Estimates, from a fitted model

For each compound: ML-estimated highest phonon frequency [cm⁻¹]; ML-estimated volume per atom V₀ [Å³]; ML-estimated formation enthalpy [eV/atom]; ML-estimated shear modulus [GPa]
EuSeBr, 193 28 -2.03 16.9
Ag0.6Li2.4PO4, 1130 10.7 -2.37 33.3
Na2CO2, 1390 13.3 -1.57 18.5
LiS (dilithium disulfide), 518 17.0 -1.14 19.9
TaSnO4, 861 12.6 -2.51 66
Cd3Cs5F11, 384 20 -2.74 17.1
FeSb (iron monoantimonide) (No. 216), 246 17.8 -0.08 55
OSe, 676 18.8 -0.55 10.8
CuLiP2, 469 15.6 -0.40 37.8
CuCr1.02Sn0.98S4, 379 18.8 -0.66 34.8
Li2Br6Pt, 301 25 -1.01 8.7
ZrCNCl5, 1517 26 -1.19 6.1
In2Be5SrSiO11, 1052 10.1 -2.83 79
RbYO2, 472 17.0 -3.03 53
La3ZnH6Cl3O7, 2513 13.3 -2.28 26.3
CoSb2F12 (No. 2), 690 13.6 -2.34 16.3
F2, 1108 15.2 -0.22 3.52
Ca4S3N4, 1317 17.8 -1.22 29.8
LiCs2I2Cl, 219 39 -1.86 7.5
AgKN2, 1487 19.6 0.16 14.1
Ge0.23Si0.77, 502 21 -0.06 61
Cr2ZnTe2O2, 519 17.2 -1.29 30.6
WCl2O2 (Cc), 1011 21 -1.64 16.0
Zn6RbCs8Sb4As3, 238 36 -0.52 11.7
LaC, 705 22 -0.42 35.0
Li2Gd6W3I6O16, 835 19.2 -2.68 25.9
SnCa2GeN4, 769 14.3 -0.73 54
CrErB7, 1047 8.9 -0.48 175
CoIn2O4 (cobalt indate), 637 12.4 -1.75 60
TiSm2SeS4, 368 21 -1.97 38.9
PrIn3(ScO3)4, 687 12.3 -3.13 76
Ti2Sc2O7, 818 11.1 -3.56 96